Surrogate-model predictions

| crystal | space group | case | functional | remark | result |
|---|---|---|---|---|---|
| 3C-SiC | F-43m | Cr on C's site next to O on C's site | surrogate HSE06 | - | association energy (positive = bound) for Cr<sub>C</sub>[0] + O<sub>C</sub>[0] -> (Cr<sub>C</sub>–O<sub>C</sub>)[0] 1.17 eV |
| sapphire (aluminum(III) oxide) | - | Cu<sub>i</sub>-Ag<sub>Al</sub> pair | surrogate HSE06 | - | association energy (positive = bound) for Ag<sub>Al</sub>[2-] + Cu<sub>i</sub>[+] -> (Ag<sub>Al</sub>–Cu<sub>i</sub>)[-] 1.32 eV |
| cubic diamond (carbon) | - | Co<sub>i</sub>-Li<sub>C</sub> pair | ML-predicted HSE06 | - | association energy (positive = bound) for neutral defects 6.03 eV |
| indium gallium zinc oxide | P2/m, #10 | Na<sub>i</sub>-Sr<sub>Ga</sub> pair, ordered alloy structure | ML-HSE06 | - | association energy (positive = bound) for Sr<sub>Ga</sub>[0] + Na<sub>i</sub>[+] -> (Sr<sub>Ga</sub>–Na<sub>i</sub>)[+] 0.26 eV |
| rutile titanium(IV) oxide | P4<sub>2</sub>/mnm, #136 | migration of the phosphorus interstitial, +3 charge state | ML-estimated r2SCAN | - | migration barrier 1.36 eV |
| monoclinic hafnium(IV) oxide | - | N<sub>i</sub>-Lu<sub>Hf</sub> pair | surrogate HSE06 | - | association energy (positive = bound) for Lu<sub>Hf</sub>[-] + N<sub>i</sub>[-] -> (Lu<sub>Hf</sub>–N<sub>i</sub>)[2-] -0.07 eV |
| bixbyite In2O3 | Ia-3 | Mo on In's site next to W on In's site | ML-predicted HSE06 | - | association energy (positive = bound) for Mo<sub>In</sub>[+] + W<sub>In</sub>[3+] -> (Mo<sub>In</sub>–W<sub>In</sub>)[4+] -0.9 eV |
| bixbyite yttrium sesquioxide | Ia-3, #206 | migration of the nickel interstitial, +1 charge state | estimated r2SCAN | - | migration barrier 0.92 eV |
| β-Si3N4 | P63/m | Nb on Si's site next to interstitial Fe | estimated HSE06 | - | association energy (positive = bound) for neutral defects 1.04 eV |
| diamond cubic Si | Fd-3m | interstitial Ni next to interstitial vanadium (V, which isn't a vacancy) | surrogate HSE06 | shallow levels aren't counted | transition level ε(2+/+) measured from the VBM 0.29 eV |
| wurtzite AlN | P63mc | Lu on Al's site next to Zr on Al's site | ML-predicted HSE06 | - | association energy (positive = bound) for Lu<sub>Al</sub>[0] + Zr<sub>Al</sub>[-] -> (Lu<sub>Al</sub>–Zr<sub>Al</sub>)[-] 0.59 eV |
| zircon-type hafnium(IV) silicate | I4<sub>1</sub>/amd, #141 | migration of the iron interstitial, +2 charge state | surrogate r2SCAN | - | migration barrier 0.59 eV |